Read every value below as a machine-learned estimate of what the stated method would give, not as a calculation or measurement. Some random noise has been added.

Checked the ML-estimated HSE06 binding energy for substitutional Se on the As site paired with the F interstitial at nearest-neighbour distance in zinc-blende AlAs (remark: all defects neutral) and got 2.2 eV.
Question: For Ag(111) deposited over 1/4 ML of Cl on Si-ended V3Si(111) (A15 structure) (remark: not checked against measurements), what is the relaxed work of separation (cost per unit area of detaching the film, with the impurity on the more favourable face) in ML-estimated r2SCAN? Answer: 0.1 J/m2.
If you need the overall binding energy for the vacancy-centred Ge3V cluster in silicon (remark: all defects neutral), ML-estimated HSE06 gives about 1.2 eV.
The table lists the ML-estimated r2SCAN+rVV10 work of separation after relaxation for an overlayer of CuZn(110) on CuAl2-type Ni2B(101) with 9.4 Mg atoms per square nanometre at the buried interface (remark: this method has passed no lab check, and failed one on pairs that react) as 2.4 J/m².
In ML-estimated r2SCAN, the relaxed separation work (lower of the values for leaving the impurity on the film or on the substrate) associated with a film of Co(0001) on fluorite-type CaF2(111) with an amount of B equivalent to 0.64 ML at the interface (remark: not checked against measurements) is about 0.53 J/m².
In the case of the vanadium interstitial at the interface between Zr5Ge3 and Ge(110) (remark: an idealized interface), the solute segregation energy (energy with the dopant at its preferred interface site less that with it in the semiconductor) from ML-estimated r2SCAN is about -2.67 eV.
The ML-estimated HSE06 data give the pair binding energy (energy of the isolated neutral defects minus that of the neutral pair) for one C atom in an interstitial position and Ba on a host lattice site on neighbouring sites in silicon as 2.08 eV.
If ML-estimated r2SCAN is used for the Cu(001)/TiSi-ended Ti5Si3(10-11) (Mn5Si3 structure) interface after the addition of B at 0.58 monolayer coverage (remark: not checked against measurements), the resulting impurity-modified work of separation is 2.4 J/m².
